Estimates, from a fitted model

Columns: ML-estimated cell parameter a [angstroms]; ML-estimated bulk modulus [GPa]
K2V4Pd3O14 (P4/n) is 7.74 34.0
CePdSi (P63/mmc) is 4.397 92
MnH₄C₄N₅ (I4₁/a, no. 88) is 9.99 19.9
As2 O6 Pt1 (P3̄1m, no. 162) is 4.814 167
Dy1 Mn4 Si6 V2 (P6/mmm, no. 191) is 5.912 160
Ti₀.₈₆₇Fe₁.₄₆₃Sn₀.₁Sb₀.₉ (F4̄3m, no. 216) is 6.48 138
Co1 Os1 Sn1 (P6₃/mmc, no. 194) is 4.699 204
K2RbAs (P63/mmc) is 6.256 15.4
Nd3SnO (Pm-3m) is 4.853 80
Hf₀.₀₄Zr₁.₉₆Al₂₁C₆ (Fm3̄m, no. 225) is 7.23 120
I6 Rb2 Ta1 (Fm3̄m, no. 225) is 11.51 11.9
Lu1 O8 P2 Rb3 (P3̄m1, no. 164) is 5.892 54
As1 C1 Ca3 (Pm3̄m, no. 221) is 5.111 57
Er₀.₉Dy₀.₁CuAs₂ (P4/nmm, no. 129) is 3.909 93
Mn0.6435Mg0.0065Ge1.07Bi1.99Te5 (P-3m1) is 4.311 35.9
BaP2Ru2 (I4/mmm) is 4.016 86
CuGa₀.₇₅In₀.₂₅Te₂ (I4̄2d, no. 122) is 6.161 48.2
MgB₁.₇₆C₀.₂₄ (P6/mmm, no. 191) is 3.236 143
MnPAu (F-43m) is 4.792 100
Y2Ga4NiGe2 (I4/mmm) is 4.176 89
C3 Ga8 N4 (R3m, no. 160) is 3.551 159
Al1 Cu2 Nb2 Sb1 (I4̄2d, no. 122) is 6.51 137
Fe1 Mo1 O6 Rb6 (P4₂/n, no. 86) is 10.80 32.6
Cu2 P2 Sm1 (I4/mmm, no. 139) is 3.947 103
Nb₀.₈₁₇₈Re₀.₀₅₂₂B₂ (P6/mmm, no. 191) is 3.286 290
Cd₀.₂₅Fe₀.₂₅Ga₀.₀₁₇In₀.₁₅₃Mn₀.₂₅PSe₃ (R3̄, no. 148) is 8.40 34.3
Ba0.82Zn0.18O (Fm-3m) is 8.98 82
La₃.₈₄Lu₀.₁₆Ti₃O₁₂ (R3̄, no. 148) is 5.758 158
Ca1 Mg1 P2 (P6̄2m, no. 189) is 6.86 58
Cd1 Nd4 Os1 (F4̄3m, no. 216) is 13.92 58
I3 Mg1 Rb1 (P6₃/mmc, no. 194) is 8.08 14.2
Au3 C6 Fe1 K1 N6 (P312, no. 149) is 6.58 17.4